Estimates for ideal, clean interfaces

Sc(0001) in contact with fluorite-structured CdF₂(111)
functional: ML-predicted r2SCAN+rVV10
remark: this method failed a lab check: a work of adhesion's change between two substrates
reversible work per unit area to separate the interface into two free surfaces: 3.8 J/m2

Fm-3m Au(111) on Pm-3m TiRu(110)
functional: ML-predicted r2SCAN+rVV10
work per unit area to separate the interface into two free surfaces: 3.7 J/m2

Sb(0001) in contact with molybdenum disilicide-structured WSi₂(101)
functional: ML-predicted r2SCAN+rVV10
remark: this method has passed no lab check, and failed one on pairs that react
reversible work per unit area to separate the interface into two free surfaces: 1.2 J/m2

Pa3̄ RuSe₂(100) on top of Pm3̄m BaZrO₃(100)
functional: ML-predicted r2SCAN+rVV10
work per unit area to separate the interface into two free surfaces: 0.7 J/m2

C2/m Ni3Sn4(001) on P-3m1 CaZn2As2(10-11)
functional: ML-predicted r2SCAN+rVV10
remark: this method failed a lab check: work of separation
work per unit area to separate the interface into two free surfaces: 0.9 J/m2

Pt(111) in contact with MnP-structured NiGe(011)
functional: ML-predicted r2SCAN+rVV10
remark: this method has passed no lab check, and failed one on pairs that react
reversible work per unit area to separate the interface into two free surfaces: 3.4 J/m2

Pb(111) in contact with X1 oxyorthosilicate-structured La₂SiO₅(1̄01)
functional: ML-predicted r2SCAN+rVV10
remark: this method failed a lab check: a work of adhesion's change between two substrates
reversible work per unit area to separate the interface into two free surfaces: 0.5 J/m2

Ni(001) in contact with TaN-ended TaN(101̄1) (tungsten carbide type)
functional: ML-predicted r2SCAN+rVV10
remark: this method has passed no lab check, and failed one on pairs that react
reversible work per unit area to separate the interface into two free surfaces: 4.1 J/m2

I4/mcm Zr₂Ni(110) on top of P6₃/mmc Ru₂B₃(101̄1)
functional: ML-predicted r2SCAN+rVV10
work per unit area to separate the interface into two free surfaces: 4.7 J/m2

Fm-3m Ir(100) on P63/mmc NbSe2(0001)
functional: ML-predicted r2SCAN+rVV10
work per unit area to separate the interface into two free surfaces: 2 J/m2

Pb(001) on Ta2O5(110) (B-type pentoxide structure)
functional: ML-predicted r2SCAN+rVV10
remark: this method failed a lab check: a work of adhesion's change between two substrates
reversible work per unit area to separate the interface into two free surfaces: 0.6 J/m2

I4̄2m Cu₂HgSiTe₄(001) on top of Pnma MoO₃(100)
functional: ML-predicted r2SCAN+rVV10
work per unit area to separate the interface into two free surfaces: 0.4 J/m2

I4/mmm WSi₂(001) on top of R3̄m Bi₂Te₃(0001)
functional: ML-predicted r2SCAN+rVV10
remark: this method failed a lab check: work of separation
work per unit area to separate the interface into two free surfaces: 0.7 J/m2

Pm3̄m CuAu₃(100) on top of I4̄2d AgGaS₂(101)
functional: ML-predicted r2SCAN+rVV10
remark: this method failed a lab check: work of separation
work per unit area to separate the interface into two free surfaces: 1.5 J/m2

Fm3̄m Al(110) on top of Fd3̄m LaMg₂(100)
functional: ML-predicted r2SCAN+rVV10
work per unit area to separate the interface into two free surfaces: 2.3 J/m2

Pm3̄m Ni₃Si(100) on top of Pn3̄m Ag₂O(100)
functional: ML-predicted r2SCAN+rVV10
remark: this method failed a lab check: work of separation
work per unit area to separate the interface into two free surfaces: 3.7 J/m2